Estimates for ideal, clean interfaces

Compound, Functional, Remark, W_sep [J m-2]
film of FeP2(101) on LaSF(001), ML-estimated r²SCAN+rVV10, -, 1.22
film of Pd(110) on Cu3Sn(100), ML-estimated r²SCAN+rVV10, -, 3.26
film of Hf3AlN(001) on RbNdS2(0001), ML-estimated r²SCAN+rVV10, this method failed a lab check: work of separation, 0.27
film of V8N(110) on LaSeF(10-10), ML-estimated r²SCAN+rVV10, this method failed a lab check: work of separation, 1.16
film of BeO(11-20) on cubic GeTe(111), ML-estimated r²SCAN+rVV10, -, 0.3
film of TmMg(100) on Lu(0001), ML-estimated r²SCAN+rVV10, -, 2.39
film of Sc5Si3(10-10) on AlAs(110), ML-estimated r²SCAN+rVV10, this method failed a lab check: work of separation, 2.09
I41/amd Mo2N(001) on Fm-3m Au(110), ML-estimated r²SCAN+rVV10, -, 2.82
film of Ti8C5(0001) on Pa(110), ML-estimated r²SCAN+rVV10, -, 4.31
I4/mmm SrGa4(112) on Fm-3m Ag(110), ML-estimated r²SCAN+rVV10, -, 1.62
Cr(110) on an olivine-structured BeAl2O4(100) substrate, ML-estimated r²SCAN+rVV10, this method failed a lab check: a work of adhesion's change between two substrates, 1.78
Fm-3m LaBi(100) on P-6m2 MoP(0001), ML-estimated r²SCAN+rVV10, -, 2.44
film of Ti2N(110) on SnO2(110), ML-estimated r²SCAN+rVV10, this method failed a lab check: work of separation, 4.03
film of AlB2(0001) on AlN(0001)B, ML-estimated r²SCAN+rVV10, this method failed a lab check: work of separation, 3.24
R-3m Bi2Te2Se(0001) on Pnnm FeP2(001), ML-estimated r²SCAN+rVV10, -, 0.73
film of CoSn2(110) on ZrGe2(010), ML-estimated r²SCAN+rVV10, -, 1.98
film of GaP(110) on SrH2(100), ML-estimated r²SCAN+rVV10, -, 1.21
Sc(0001) on an anti-rutile-structured Ti2N(110) substrate, ML-estimated r²SCAN+rVV10, "this method has passed no lab check, and failed one on pairs that react", 2.77
film of LuIr2(100) on Cu3VS4(100), ML-estimated r²SCAN+rVV10, this method failed a lab check: work of separation, 2.25
film of MgAu(110) on cubic GaN(110), ML-estimated r²SCAN+rVV10, this method failed a lab check: work of separation, 2.46
Pm-3m Ni3Ge(110) on P63/mmc Zr(10-10), ML-estimated r²SCAN+rVV10, -, 5.06
film of Co2FeAl(100) on Au(110), ML-estimated r²SCAN+rVV10, -, 3.5
film of YZn(100) on TaON(100), ML-estimated r²SCAN+rVV10, this method failed a lab check: work of separation, 3.19
film of Hf2Ge(101) on NaTlO2(10-14), ML-estimated r²SCAN+rVV10, this method failed a lab check: work of separation, 3.62
film of Mo5Ge3(101) on MoSi2(101), ML-estimated r²SCAN+rVV10, -, 3.16
film of CuInO2(01-12) on ZnRh2O4(110), ML-estimated r²SCAN+rVV10, -, 1.67
film of SrTl(110) on monoclinic Ga2O3(100), ML-estimated r²SCAN+rVV10, this method failed a lab check: work of separation, 1.2
film of NdGaO3(001) on MoO3(100), ML-estimated r²SCAN+rVV10, -, 0.83
Pm-3m PrMg(100) on P63/mmc Tm(10-10), ML-estimated r²SCAN+rVV10, -, 1.94
Fm-3m Cs2TeCl6(111) on R-3 SbI3(0001), ML-estimated r²SCAN+rVV10, -, 0.19
film of Ti2AlC(0001) on PdCoO2(0001), ML-estimated r²SCAN+rVV10, -, 6.49
film of CoSi(100) on TaB(111), ML-estimated r²SCAN+rVV10, -, 4.13